Machine-learning estimates, not calculations

m-hafnium oxide, Lu incorporated on the Hf sublattice adjacent to Mg incorporated on the Hf sublattice / ML-estimated DFT-HSE06 / binding energy (positive if they attract) (Fermi level at mid-gap) -0.33 eV